Values estimated by a neural network for materials that may not exist

At the ML model of a dielectric-dependent hybrid + SOC level, the SrSnO3/Pb0.5Ba0.5TiO3 heterojunction on a (001) SrTiO3 substrate (remark: this method failed a lab check) shows a valence band discontinuity ΔEv (positive if higher in SrSnO3) of -1.76 eV.

According to an ML model of a dielectric-dependent hybrid + SOC, the AgNbO3/BaSnO3 heterojunction on a (001) KNb0.5Sb0.5O3 substrate (remark: this method failed a lab check) has a valence band discontinuity ΔEv (positive if higher in AgNbO3) of 1.29 eV.

According to an ML model of a dielectric-dependent hybrid + SOC, the NaTaO3/NaSbO3 heterojunction on a (001) LaAl0.75Ga0.25O3 substrate (remark: this method failed a lab check) has a valence band discontinuity ΔEv (positive if higher in NaTaO3) of 0.57 eV.

According to an ML model of a dielectric-dependent hybrid + SOC, the SrSn0.5Zr0.5O3/SrTiO3 heterojunction on a (001) KNbO3 substrate (remark: this method failed a lab check) has a valence band discontinuity ΔEv (positive if higher in SrZr0.5Sn0.5O3) of -0.98 eV.

At the ML model of a dielectric-dependent hybrid + SOC level, the Sr0.5Ca0.5Zr0.75Hf0.25O3/SrSnO3 heterojunction on a (001) NaTa0.5Sb0.5O3 substrate (remark: this method failed a lab check) shows a valence band discontinuity ΔEv (positive if higher in Sr0.5Ca0.5Zr0.75Hf0.25O3) of 0.38 eV.

At the ML model of a dielectric-dependent hybrid + SOC level, the β-In0.25Al0.75GaO3/β-Ga0.75Al1.25O3 heterojunction on a (001) β-In0.25Ga1.75O3 substrate (remark: this method failed a lab check) shows a valence band discontinuity ΔEv (positive if higher in β-Al0.75In0.25GaO3) of 0.16 eV.

At the ML model of a dielectric-dependent hybrid + SOC level, the YGaO3/Y0.5La0.5ScO3 heterojunction on a (001) BiAl0.25Sc0.75O3 substrate (remark: this method failed a lab check) shows a valence band discontinuity ΔEv (positive if higher in YGaO3) of -0.06 eV.

According to an ML model of a dielectric-dependent hybrid + SOC, LaSc0.5In0.5O3/BaTiO3 on BaSnO3(001) (remark: this method failed a lab check) has a valence band discontinuity ΔEv (positive if higher in LaSc0.5In0.5O3) of -0.34 eV.

At the ML model of a dielectric-dependent hybrid + SOC level, the β-Al0.5In0.25Ga1.25O3/β-Ga0.5Al1.5O3 heterojunction on a (010) β-Al2O3 substrate (remark: this method failed a lab check) shows a valence band discontinuity ΔEv (positive if higher in β-Al0.5In0.25Ga1.25O3) of 0.35 eV.

At the ML model of a dielectric-dependent hybrid + SOC level, the β-Ga2O3/β-AlGa0.75In0.25O3 heterojunction on a (010) β-Al1.5In0.25Ga0.25O3 substrate (remark: this method failed a lab check) shows a valence band discontinuity ΔEv (positive if higher in β-Ga2O3) of 0.07 eV.

At the ML model of a dielectric-dependent hybrid + SOC level, the β-AlGa0.5In0.5O3/β-AlGaO3 heterojunction on a (010) β-AlGaO3 substrate (remark: this method failed a lab check) shows a valence band discontinuity ΔEv (positive if higher in β-AlIn0.5Ga0.5O3) of 0.04 eV.

At the ML model of a dielectric-dependent hybrid + SOC level, the β-AlGaO3/β-Al1.5In0.25Ga0.25O3 heterojunction on a (001) β-Al0.75In0.25GaO3 substrate (remark: this method failed a lab check) shows a valence band discontinuity ΔEv (positive if higher in β-AlGaO3) of 0.18 eV.

According to an ML model of a dielectric-dependent hybrid + SOC, the PbTiO3/LaScO3 heterojunction on a (001) Ba0.5Pb0.5TiO3 substrate (remark: this method failed a lab check) has a valence band discontinuity ΔEv (positive if higher in PbTiO3) of 1.03 eV.

According to an ML model of a dielectric-dependent hybrid + SOC, the Pb0.5Sr0.5HfO3/BaSnO3 heterojunction on a (001) Ba0.5Pb0.5HfO3 substrate (remark: this method failed a lab check) has a valence band discontinuity ΔEv (positive if higher in Sr0.5Pb0.5HfO3) of 1.19 eV.

At the ML model of a dielectric-dependent hybrid + SOC level, the β-AlGa0.5In0.5O3/β-Ga1.25Al0.75O3 heterojunction on a (010) β-AlGaO3 substrate (remark: this method failed a lab check) shows a valence band discontinuity ΔEv (positive if higher in β-AlIn0.5Ga0.5O3) of 0.01 eV.

At the ML model of a dielectric-dependent hybrid + SOC level, the AgTaO3/KNbO3 heterojunction on a (001) SmScO3 substrate (remark: this method failed a lab check) shows a valence band discontinuity ΔEv (positive if higher in AgTaO3) of 0.43 eV.